Rough figures, taken from calculations and perturbed at random

approximate HSE06 gives Sn at a site normally held by Ga and the V_As defect side by side in zinc-blende GaAs (remark: Sn_Ga–v_As can rearrange into a lower defect; v_As can rearrange into a lower defect) a fixed-charge binding energy for Sn_Ga(+1) + v_As(+1) → Sn_Ga–v_As(+2) of 0.2 eV.

approximate r2SCAN predicts that the -1 state of Br interstitial in La2O3 [P-3m1] (hexagonal) has a diffusion barrier (within the (0 0 1) plane) of 0.49 eV.

approximate HSE06 gives a vacant Sc site and the N-on-O substitution side by side in C-type Sc2O3 a E(+1/0) − E_VBM of 2.64 eV.

approximate HSE06 predicts that the Si-on-Hf substitution immediately neighbouring substitutional F on the O site in polar orthorhombic HfO2 [Pca21] (remark: some electrons of F_O–Si_Hf(-5) may be the host's own; F_O–Si_Hf(-5) may not be converged; the host may rearrange around F_O–Si_Hf(-5)) has a charge-conserving binding energy for F_O(-1) + Si_Hf(-2) + 2 e⁻ → F_O–Si_Hf(-5) of 1.71 eV.

approximate HSE06 predicts that Ge substituting for Si next to a Mg atom occupying a Si site in β-Si3N4 has a fixed-charge binding energy (q = -1) of 0.08 eV.

approximate HSE06 predicts that a nearest-neighbor pair of a vacant As site and a Si_Ga substitution in CuAu-I ordered InGaAs2 (an ordered alloy) has a binding energy (Fermi level at the conduction band's bottom) of 0.21 eV.

approximate HSE06 predicts that B on the Si site next to substitutional B on the Si sublattice in 3C-SiC has a fixed-charge binding energy for B_Si(-1) + B_Si(0) → B_Si–B_Si(-1) of 0.01 eV.

approximate HSE06 predicts that the N monovacancy as a nearest neighbour of the C-on-B substitution in cubic BN (remark: C_B–v_N can rearrange into a lower defect) has a +2/+1 level relative to the VBM of 2.72 eV.

approximate HSE06 gives a Ga atom occupying a Zn site next to S replacing an O atom in wurtzite ZnO [P63mc] a binding energy at E_F = mid-gap of -0.48 eV.

approximate HSE06 predicts that In on Zn's site next to interstitial H in zinc-blende ZnSe [F-43m] has a binding energy associated with In_Zn(+1) + H_i(-1) → In_Zn–H_i(0) of 0.69 eV.

approximate r2SCAN predicts that O on interstitial sites in charge state 0 in zinc-blende BAs has a rate-limiting migration barrier (in all three dimensions) of 2.47 eV.

approximate HSE06 predicts that Ga on the Hf site paired with N on the O site in Hf0.5Zr0.5O2 in hafnia's polar orthorhombic form, with Hf and Zr in alternate (001) planes has a ε(+3/+2) − E_V of 2.26 eV.

approximate HSE06 predicts that P on Ge's site next to P on Ge's site in SiGe, ordered as zinc blende (the real alloy is random) (remark: P_Ge–P_Ge(0) can rearrange into a lower defect; P_Ge–P_Ge can rearrange into a lower defect) has a neutral complex dissociation energy of -0.09 eV.

approximate HSE06 predicts that the Cd_Ga-In_Ga pair in wurtzite GaN [P63mc] has a location of ε(+1/0) above the valence band edge of -0.13 eV.

approximate HSE06 predicts that the N_O substitutional defect and an empty O lattice site side by side in zircon, ZrSiO4 has a binding energy (attraction positive) for N_O(0) + v_O(+2) → N_O–v_O(+2) of 0.62 eV.

approximate HSE06 gives the F_S-F_S complex in 2H-MoS2 a binding energy (positive if they attract) (Fermi level at the conduction band's bottom) of 0.36 eV.